Estimates, from a fitted model

compound | ML-estimated bandgap [eV]
Tl2SeBr6 2.04
K2Pd0.96Pt0.04Se2 (Immm) 1.38
CuNbSe6 1.13
Ba2SrMo0.2W0.8O6 3.32
Mg0.08Zn0.92S 3.66
Pr4S2.94O0.06NCl3 (P63mc) 3.24
SrNaF3 10.41
KGa0.48Ti0.52H2S2O9 3.49
Na3CrClO4 3.01
RbSiB3O7 7.32
SmCdPO 1.98
AsSe0.4P0.6Pd 0.84
Nd3.88Sc0.12S3N2 1.95
SrSeS0.4O3.6 (P21/c) 4.80
Nd2Zr3S9O36 5.52
Cr3Se2AsO11 2.91
KGa2BiO5 3.30
Sr3P3BrO10 6.72
In0.25Ga1.75HgSe4 1.88
ZnGa1.4Al0.6O4 4.99
BaRb2HfS4 3.48
EuH2NO5 3.43
Bi2Te2.21Se0.79 0.24
BeAg2SnSe4 1.63